ML estimates for possibly hypothetical materials

We ran an ML model of the study of adsorption in HSE06+D4 (starting from r2SCAN's structures) on the (112) facet of tetragonal Hf2Ga (I4_1/amd) and found that its adsorption energy of Cl by HSE06+D4 is -3.1 eV.
We ran ML-DFT (r2SCAN) on orthorhombic Mn3FeGe2 (Amm2) and found that its plasma frequency is 2.9 eV.
We ran ML-HSE06 with spin–orbit coupling on the InAlP (50% In)/Al0.25Ga0.75As0.625Sb0.375 heterojunction, (001) orientation, at the in-plane lattice constant of GaAs (remark: this method failed a lab check) and found that its hole barrier from the first layer into the second is -1.2 eV.
When non-crystalline Pb38Ge38Se24 (at.%) is calculated with ML-r2SCAN+rVV10 (remark: a learned potential made the glass), the formation energy is -0.1 eV/atom.
We ran ML-DFT (r2SCAN) on the (0001) facet of rhombohedral La2Co3Sn (R-3m) and found that its surface energy is 0.9 J/m².
When Sb on Pb's site in PbSi3O8 (P3221) is calculated with ML-DD-RSH-CAM (remark: further charges may be stable), the transition level above valence band (0/-1) is 5.1 eV.
We ran ML-r2SCAN with HSE06's shift on non-crystalline Ge24Sb42Se34 (at.%) (remark: a learned potential made the glass; this method failed a lab check) and found that its predicted Tauc gap is 0.4 eV.
We ran ML-r2SCAN+rVV10 on a Pt(001)/TiO2(001) (anatase type) stack (remark: this method failed a lab check) and found that its work of separation is 1.4 J/m².